Surrogate-model predictions

| crystal | symmetry | system | theory | remark | E(+6/+4) − E_VBM [eV] |
|---|---|---|---|---|---|
| monoclinic HfO2 | P21/c | nearest-neighbour pair of the I-on-O substitution and Y at a site normally held by Hf | estimated HSE06 | shallow levels aren't counted | 0.44 |